Surrogate-model predictions

ML-r2SCAN+rVV10 run on P-6m2 MoP(10-11) on Pbcn CaB2O4(001) (remark: this method failed a lab check: work of separation) finished: work of separation = 0.7 J/m²
ML-r2SCAN+rVV10 run on I4/mmm ZrAl3(001) on F-43m CdS(100) (remark: this method failed a lab check: work of separation) finished: work of separation = 1.4 J/m²